At the ML model of the study of adsorption in HSE06+D4 (starting from r2SCAN's structures) level, the (11-22) surface plane of hexagonal RuP<sub>3</sub>Te<sub>8</sub> (P-6m2, No. 187) shows an adsorption energy of fluorine from HSE06 with the D4 dispersion correction of -0.25 eV.
At the ML-r2SCAN+rVV10 level, a Cu<sub>3</sub>Au(111)/diplatinum silicide (101) stack (remark: this method failed a lab check) shows a work of separation W<sub>sep</sub> of 2.67 J m⁻².
According to ML-r2SCAN+rVV10, Fm-3m Ag(111) on Cmcm HfSi2(010) (remark: this method failed a lab check) has a work of separation W<sub>sep</sub> of 2.42 J m⁻².
According to ML-r²SCAN, Zr19O12Te5 (P-62m) has a bulk modulus B of 152 GPa.
According to ML-r2SCAN+rVV10, tetragonal AgLaOS(001) on a tetragonal InGaAs<sub>2</sub>(001) [zincblende (100)] substrate (remark: this method failed a lab check) has a work of separation W<sub>sep</sub> of 1.48 J m⁻².
According to ML-r²SCAN, MgSc3Ta2Ga7Mo (I4/mmm) has a bulk modulus B of 117 GPa.
At the ML-r2SCAN+rVV10 level, tetragonal InGaP<sub>2</sub>(100) [zincblende (110)] on an orthorhombic ditungsten carbide (010) substrate (remark: this method failed a lab check) shows a work of separation W<sub>sep</sub> of 2.91 J m⁻².
According to ML-r2SCAN+U, monoclinic RbCrNi<sub>2</sub>F<sub>9</sub> (P2<sub>1</sub>, No. 4) has an effective mass of electrons of 22.1 m_e.
At the ML-r²SCAN level, a neutral N vacancy in CN (R-3m) (N-rich) shows a defect formation enthalpy ΔH<sub>f</sub> of 3.54 eV.
At the ML-r2SCAN+rVV10 level, ML tin monoxide contacted by rhodium(111) shows a rigid work of separation of 2.33 J m⁻².
According to an ML model of a dielectric-dependent hybrid + spin-orbit coupling, the junction between lead metastannate and sodium antimonate (substrate: KTaO<sub>3</sub>(001)) (remark: this method failed a lab check) has a valence band offset (first layer relative to the second layer) of 1.11 eV.
According to ML-r2SCAN+rVV10 with HSE06 band edges, cubic sodium oxide (111) contacted by cubic SrHg(110) (remark: this method failed a lab check) has an E<sub>c</sub> − E<sub>F</sub> at the interface of 0.74 eV.
At the ML-r²SCAN level, the (11-20) surface plane of hexagonal LaNbGe<sub>3</sub> (P6<sub>3</sub>/mmc, No. 194) shows a WF of 4.29 eV.
According to ML-r²SCAN, the (120) surface plane of orthorhombic LaInOSe<sub>2</sub> (Aem2, No. 39) has an ionization potential (IP) of 5.36 eV.
At the ML-r2SCAN+rVV10 level, cubic rubidium chloride (100) on a hexagonal nickel antimonide (10-10) substrate (remark: this method failed a lab check) shows a work of separation W<sub>sep</sub> of 0.24 J m⁻².
At the ML-GGA-PBEsol level, tetragonal CeBa<sub>2</sub>O<sub>4</sub> (I4<sub>1</sub>/a, No. 88) shows a rigidity modulus of 36.3 GPa.
At the ML-r²SCAN level, hafnium oxide with a crystalline Ni<sub>3</sub>Ru metal gate, with 7 interfacial O atoms per nm² (remark: a learned potential made the glass; this method failed a lab check) shows an effective metal work function of 5.70 eV.
According to ML-r2SCAN+rVV10, a-Si<sub>0.53</sub>Sn<sub>0.38</sub>Zn<sub>0.09</sub>O<sub>1.04</sub>N<sub>0.58</sub> (remark: a learned potential made the glass) has a formation energy relative to the pure elements of -1.74 eV per atom.
At the ML-r2SCAN with HSE06 band edges level, TaCo2Ga on AlGaN2(0001) (remark: this method failed a lab check) shows an E<sub>c</sub> − E<sub>F</sub> at the interface of 1.39 eV.
At the ML-r2SCAN+rVV10 level, tetragonal LaOS (I4/mmm, No. 139) shows a m<sub>h</sub> of 1.03 m_e.
According to ML-r2SCAN+rVV10, Fm-3m Ir(110) on P63/mmc C(0001) (remark: this method failed a lab check) has a work of separation W<sub>sep</sub> of 0.92 J m⁻².
According to ML-r²SCAN, orthorhombic La<sub>12</sub>Al<sub>9</sub>Ni<sub>8</sub>Sn<sub>3</sub> (I2<sub>1</sub>2<sub>1</sub>2<sub>1</sub>, No. 24) has a Drude plasma energy ħΩ_p of 1.68 eV.
According to ML-r²SCAN, orthorhombic Tl<sub>3</sub>Cd<sub>4</sub>C<sub>3</sub>Se<sub>2</sub>N<sub>3</sub>O<sub>5</sub> (Ima2, No. 46) has an estimated bandgap energy of 2.22 eV.
According to ML-r²SCAN, cubic Rb<sub>2</sub>PtH<sub>6</sub> (Fm-3m, No. 225) has a m<sub>h</sub> of 6.0 m_e.
At the ML-r²SCAN level, hexagonal Tb<sub>4</sub>Al<sub>9</sub>Zn<sub>3</sub>Cu<sub>8</sub> (P6/mmm, No. 191) shows a bulk modulus B of 105 GPa.
According to ML-r²SCAN, orthorhombic NbIn<sub>2</sub> (Fddd, No. 70) has a ΔH<sub>f</sub> of -0.03 eV per atom.
At the ML-r²SCAN level, Pd2Si on ZnO(10-10) shows an interface energy per unit area of 0.66 J m⁻².
At the ML-r²SCAN level, β-Ga<sub>2</sub>O<sub>3</sub>(100) contacted by LaIr<sub>2</sub> shows an interface energy per unit area of -1.44 J m⁻².
At the ML-r²SCAN level, triclinic Tm<sub>4</sub>TiZn<sub>2</sub>Si<sub>5</sub> (P-1, No. 2) shows a Drude plasma energy ħΩ_p of 2.23 eV.
According to ML-r²SCAN, trigonal V<sub>8</sub>Ge<sub>2</sub>C<sub>3</sub>N<sub>3</sub> (P-3m1, No. 164) has a ΔH<sub>f</sub> of -0.80 eV per atom.
According to ML-r²SCAN, the (001) surface plane of tetragonal Cd<sub>3</sub>Zr<sub>2</sub>O<sub>7</sub> (I4/mmm, No. 139) has an E<sub>surf</sub> of 0.82 J m⁻².
At the ML-r²SCAN level, monoclinic Fr<sub>3</sub>Rb<sub>2</sub>IO<sub>6</sub> (C2/m, No. 12) shows a total (electronic + ionic) dielectric constant of 11.2.